At the ML-r²SCAN+rVV10 with HSE06 band edges level, Pb(111) on Y2Si2O7(110) (thortveitite structure) shows a Schottky barrier to the conduction band of 2.54 eV. At the ML-r²SCAN+rVV10 with HSE06 band edges level, Au (111)/fluorite-type ThO2 (111) shows a Schottky barrier to the conduction band of 3.35 eV. At the ML-r²SCAN+rVV10 with HSE06 band edges level, Re(0001) on SnO(001) (litharge structure) shows a Schottky barrier to the conduction band of -0.17 eV. According to ML-r²SCAN+rVV10 with HSE06 band edges, Pb(111) on MgO(001) (rock salt structure) has a Schottky barrier to the conduction band of 3.71 eV. According to ML-r²SCAN+rVV10 with HSE06 band edges, Pb (001)/orthorhombic perovskite-type CaTiO3 (100) has a Schottky barrier to the conduction band of 0.23 eV. According to ML-r²SCAN+rVV10 with HSE06 band edges, W (110)/rhombohedral oxyfluoride-type YOF (0001) has a Schottky barrier to the conduction band of 2.77 eV. At the ML-r²SCAN+rVV10 with HSE06 band edges level, Pd(001) on Bi2O3(010) (bismite structure) shows a Schottky barrier to the conduction band of 1.64 eV. At the ML-r²SCAN+rVV10 with HSE06 band edges level, Pt3Sn (111)/rutile-type MgF2 (100) shows a Schottky barrier to the conduction band of 3.07 eV. According to ML-r²SCAN+rVV10 with HSE06 band edges, Au (001)/rock salt-type BaO (110) has a Schottky barrier to the conduction band of 1.62 eV. According to ML-r²SCAN+rVV10 with HSE06 band edges, Al3Sc (111)/lithium niobate-type LiNbO3 (11−20) has a Schottky barrier to the conduction band of 0.63 eV. According to ML-r²SCAN+rVV10 with HSE06 band edges, Re (0001)/pseudobrookite-type Ta3N5 (110) has a Schottky barrier to the conduction band of 0.42 eV. At the ML-r²SCAN+rVV10 with HSE06 band edges level, Sb (0001)/orthorhombic perovskite-type YAlO3 (001) shows a Schottky barrier to the conduction band of 3.99 eV.